Surrogate-model predictions for materials that may not exist (not calculations).

1. monoclinic ordered Ta0.5Nb0.5ON (space group P2_1): ML-r2SCAN meta-GGA estimated VBM–CBM gap 2.2 eV
2. tetragonal SnCr8V3Sc8Zr3Ge (space group P4/nmm): ML-r2SCAN meta-GGA estimated VBM–CBM gap 0.0 eV
3. tetragonal MoTaBaO6 (space group P4_2nm): ML-r2SCAN+U estimated VBM–CBM gap 1.6 eV
4. monoclinic LaAuC2O6 (space group C2/c): ML-r2SCAN meta-GGA estimated VBM–CBM gap 3.8 eV
5. Ti6V12Cu3Au5C8 (space group Pm): ML-r2SCAN meta-GGA estimated VBM–CBM gap 0.0 eV
6. tetragonal Cu4GaSc2Mg2Si4 (space group P4/mmm): ML-r2SCAN meta-GGA estimated VBM–CBM gap 0.0 eV
7. rhombohedral PbY3B5 (space group R-3m): ML-r2SCAN meta-GGA estimated VBM–CBM gap 0.0 eV
8. monoclinic BiAl3InNa3KAs15 (space group Pm): ML-r2SCAN+rVV10 estimated VBM–CBM gap 1.0 eV